Zn2SiSn (1 1 2) [I4/mmm] was studied in an ML model of the study of adsorption in HSE06+D4 (starting from r²SCAN's structures), where its ΔE_H* (HSE06+D4) equals -0.15 eV. The (0001) face of zirconium titanium aluminum phosphide (Zr9Ti3Al4P8) [P6_3/mmc] was studied in an ML model of the study of adsorption in HSE06+D4 (starting from r²SCAN's structures), where its HSE06-D4 adsorption energy of H2O equals -1.13 eV. Within ML-DFT (r2SCAN), amorphous C52Si39Y9 oxide (remark: a learned potential made the glass) is found to have an ε(0) of 4.96. a delafossite PtCoO2(01-12)/tetragonal Cu2ZnGeSe4(001) Schottky contact was studied in ML-r²SCAN+rVV10 with HSE06 band edges (remark: this method failed a lab check), where its n-type Schottky barrier equals 0.28 eV. intermetallic Sr2Zn9Ga3 [P-3m1] was studied in ML-r²SCAN+rVV10, where its rigidity modulus equals 31.9 GPa. the GaN/amorphous La0.9Mg0.1O1.45 interface was studied in ML-r²SCAN with hybrid band edges (remark: a learned potential made the glass; this method failed a lab check), where its conduction band discontinuity (barrier for electrons) equals 1.71 eV. Within ML-r²SCAN+rVV10 with HSE06 band edges, cubic LiCl(100)/TiO2(100) [P4_2/mnm] is found to have an Ev(LiCl) - Ev(TiO2) of 0.28 eV. Zr2MnV10Ni4Sb2Rh11 [P4mm] was studied in ML-DFT (r2SCAN), where its bulk modulus K equals 190 GPa. Within ML-DFT (r2SCAN), Cu5Si2S (1 1 0) [I4/mmm] is found to have a surface energy γ of 0.50 J m⁻². S14H17N3 [P-1] was studied in ML-r²SCAN+rVV10, where its effective mass (holes) equals 8.6 m_0. copper scandium sulfide (CuScS2) [C2/m] (temperature: 300) was studied in ML-r²SCAN+rVV10, where its isotropic average of the lattice thermal conductivity tensor at 300 K without isotopic disorder (phonon Boltzmann equation, r2SCAN meta-GGA) equals 3.7 W/(m·K). Within ML-DFT (r2SCAN), intermetallic Sc5ZrZn6 [Cmmm] is found to have a predicted energy gap of 0.00 eV. TaRh2Te6 [C2/m] was studied in ML-DFT (r2SCAN), where its electrical resistivity at 300 K equals 141 μΩ cm. Within ML-r²SCAN+rVV10, Ca8SrSb6 [R-3] (at 300 K) is found to have a lattice thermal conductivity without isotope scattering of 1.63 W/(m·K). Pnma Ni3B(001) on C2/m Hf2Te(001) was studied in ML-r²SCAN+rVV10 (remark: this method failed a lab check), where its work of separation equals 2.65 J m⁻². Within ML-r²SCAN+rVV10, cubic Pd3Sn(111) on orthorhombic CaTiO3(001) (remark: this method failed a lab check) is found to have a work of separation of 0.90 J m⁻². An Y atom occupying a Ca lattice site in calcium zinc telluride (CaZnTe2) [P3m1] (in the growth that favours it most) was studied in ML-r²SCAN+rVV10 with HSE06 band edges (remark: further charges may be stable), where its defect formation energy at mid-gap equals -0.18 eV. A dilute Ru impurity in Ir [Fm-3m] was studied in ML-DFT (r2SCAN), where its solution energy relative to the elemental solute equals -0.16 eV. Within ML-r²SCAN+rVV10, GaNiIr2N2O10 [P2_1/m] (remark: without LO-TO splitting) is found to have a highest optical phonon frequency at Γ of 1235 cm^-1. Within ML-DFT (r2SCAN), Zn6ScCo [P4/mmm] is found to have a predicted energy gap of 0.00 eV. Ga10H10N2NiS8 [Pmmn] was studied in ML-r²SCAN+rVV10, where its predicted energy gap equals 1.31 eV. cubic TaN(100) on hexagonal Al5C3N(0001) was studied in ML-r²SCAN+rVV10 (remark: this method failed a lab check), where its work of separation equals 1.50 J m⁻². intermetallic Cr2Ni6Rh (1 1 7) [Fmmm] was studied in ML-BEEF-vdW, on RPBE's structures, where its H adsorption energy (BEEF-vdW) equals -0.60 eV. Within ML-r²SCAN+U, Sr2BiSbO6 [P-1] is found to have an effective mass (holes) of 1.09 m_0. CsCl-type ThTe(110) on L12 CuAu3(111) was studied in ML-r²SCAN+rVV10 (remark: this method failed a lab check), where its work of separation equals 2.19 J m⁻². Within ML-DFT (r2SCAN), Ta3V18Ag2Au [Cmcm] is found to have a predicted energy gap of 0.00 eV. Within ML-DFT (PBEsol), InP2Sb (1 0 1) [I-42d] is found to have a work function Φ of 4.50 eV. Sc3Mg2Tc [C2] was studied in ML-DFT (r2SCAN), where its rigidity modulus equals 31.3 GPa. Pd3Sn on ZnO(10-10) was studied in ML-r²SCAN with HSE06 band edges (remark: this method failed a lab check), where its n-type Schottky barrier equals 0.19 eV. Within ML-r²SCAN+U, MgSrDyWO6 [P2] is found to have an effective mass (holes) of 7.7 m_0. beryllium thorium selenide (Be2ThSe4) [Pbam] was studied in ML-DFT (r2SCAN), where its electron band mass equals 0.83 m_0. ZrTeSi (0001) [P-62m] was studied in an ML model of the study of adsorption in HSE06 (starting from r²SCAN's structures), where its hydrogen adsorption energy calculated with the HSE06 hybrid functional equals 0.17 eV.